Machine-learning estimates, not calculations

Formula  Theory  Remark  Result
Pd$_{3}$Sn(100) on a SrTiO$_{3}$(110) substrate  ML-predicted r²SCAN+rVV10  this method failed a lab check: work of separation  interface separation energy 1.15 J/m2
I4/mmm In(101) on C2/m Ca3V2O8(11-2)  ML-predicted r²SCAN+rVV10  this method failed a lab check: work of separation  interface separation energy 0.51 J/m2
Fe(100) on a cubic SrZrO$_{3}$(100) substrate  ML-predicted r²SCAN+rVV10  this method failed a lab check: work of separation  interface separation energy 2.47 J/m2
W$_{2}$B(101) (CuAl2 type)/W(110) interface  ML-predicted r²SCAN+rVV10  this method has passed no lab check, and failed one on pairs that react  work of interfacial separation per unit area 5.7 J/m2
Co$_{2}$MnSn(100) on a TiO(20$\bar{1}$) substrate  ML-predicted r²SCAN+rVV10  -  interface separation energy 3.96 J/m2
Na(110) on a CsCuO(100) substrate  ML-predicted r²SCAN+rVV10  this method failed a lab check: work of separation  interface separation energy 0.49 J/m2
HfO$_{2}$(111) (baddeleyite structure)/Sc(0001) interface  ML-predicted r²SCAN+rVV10  this method failed a lab check: a work of adhesion's change between two substrates  work of interfacial separation per unit area 2.08 J/m2
La(001) on ZnAl2O4(001) (spinel structure)  ML-predicted r²SCAN+rVV10  this method failed a lab check: a work of adhesion's change between two substrates  work of interfacial separation per unit area 1.68 J/m2